Compound, Space group, Functional, Result
BaLa2Sc2O7 (barium lanthanum scandium oxide), "P42/mnm, No. 136", ML-HSE06, electronic permittivity 4.12
In2AlO4, P-1, "ML-HSE06, on the structure from r²SCAN", electronic permittivity 4.32
ScMg2PN4, "Pmn21, No. 31", ML-r²SCAN, electronic permittivity 4.69
LaSO4, "I41/a, No. 88", ML-r²SCAN+U and HSE06, electronic permittivity 3.25
Ge4As3PO18, R-3, ML-r²SCAN, electronic permittivity by r2SCAN 3.16
K3NbTe4 (potassium niobium telluride), "Pnma, No. 62", ML-r²SCAN+rVV10 and HSE06, electronic permittivity 5.36
cotunnite-type europium difluoride, -, ML-HSE06, electronic permittivity 2.68
zinc pyroarsenate, "C2/c, No. 15", ML-r²SCAN, electronic permittivity by r2SCAN 3.40
Sr2Ge3As8, Pc, ML-r²SCAN, electronic permittivity by r2SCAN 11.7
HfCO4, P6422, ML-PBE0, electronic permittivity 2.78
Bi2MgTe4 (bismuth magnesium telluride), "Fd-3m, No. 227", ML-HSE06, electronic permittivity 11.6
churchite-(Y) (YPO4·2H2O), -, ML-r²SCAN, electronic permittivity by r2SCAN 2.70
zinc gallium selenide, "I-42m, No. 121", ML-r²SCAN and PBEsol+U, electronic permittivity 7.38
Mg2BaTeO5, "Cmmm, No. 65", ML-PBEsol+U, electronic permittivity 4.22
YKGeO4, "Pnma, No. 62", ML-r²SCAN, electronic permittivity 3.07
MgRa7O8 (magnesium radium oxide), "P3m1, No. 156", ML-r²SCAN, electronic permittivity by r2SCAN 3.93
MgSc2O4 (magnesium scandium oxide), "Cmcm, No. 63", ML-r²SCAN, electronic permittivity 4.16
CaZnO2 (calcium zinc oxide), "Pnma, No. 62", ML-r²SCAN, electronic permittivity 4.02
KSbTeO6, "P-31c, No. 163", ML-r²SCAN, electronic permittivity 2.94
MgCd2ZnTe4 (magnesium cadmium zinc telluride), "Imma, No. 74", ML-HSE06, electronic permittivity 8.1
HfAl4HgLu2O12, "Pm, No. 6", ML-HSE06, electronic permittivity 4.00
GaInCd2Si2N6, "Pna21, No. 33", ML-r²SCAN, electronic permittivity by r2SCAN 5.48
KNaMg2P2 (potassium sodium magnesium phosphide), "P4mm, No. 99", "ML-HSE06, on the structure from r²SCAN+rVV10", electronic permittivity in HSE06 5.68
LiPr4Co4Te3O17, P312, ML-HSE06, electronic permittivity 4.12